Cs$_8$MgMnF$_{12}$ (C2, monoclinic) was studied in ML-DFT-HSE06, where its predicted band gap equals 4.6 eV.
ZrO$_2$ covered by Ru$_3$Ir, with 4.5 O/nm² at the interface was studied in ML-DFT-r2SCAN (remark: a learned potential made the glass; this method failed a lab check), where its effective work function equals 5.1 eV.
Mo2CrGe (P42/mmc) was studied in ML-DFT-r2SCAN (remark: without LO-TO splitting), where its top optical phonon equals 298 cm-1.
Within ML-DFT-r2SCAN, La$_3$YZr$_6$Si$_8$(010) surface (P2$_1$/c, monoclinic) is found to have an adsorption energy of CO by r2SCAN of -2.3 eV.
Within ML-r2SCAN+rVV10 with HSE06 band edges, the point defect V$_{\mathrm{In}}$ in AgIn$_3$As$_2$Te$_2$ (P$\bar{4}$m2, tetragonal) (remark: further charges may be stable) is found to have a transition level above valence band (+1/0) of 0.2 eV.
Within ML-DFT-r2SCAN, amorphous Mg$_{52}$Al$_{26}$Mo$_{22}$ (remark: a learned potential made the glass; the modulus is about 15% above a fully relaxed glass's) is found to have a Young's modulus of 74 GPa.
Within ML-DFT-r2SCAN, SiO$_2$ covered by Y$_3$Sb (remark: a learned potential made the glass) is found to have a unrelaxed work of separation of 2.6 J/m².
Within ML-r2SCAN+rVV10, Hf$_2$Ag(110) surface (I4/mmm, tetragonal) is found to have a surface energy of 2.1 J/m2.